Output of a DFT surrogate for known or invented materials

monolayer Bi2Te3 on Tl(10-10) / ML-r²SCAN+rVV10 / unrelaxed work of separation W_sep 0.45 J/m²
TiB(001) (Pnma) deposited on LiH(100) (Fm-3m) / ML-r²SCAN+rVV10 with HSE06 band edges (remark: this method failed a lab check) / electron Schottky barrier 0.90 eV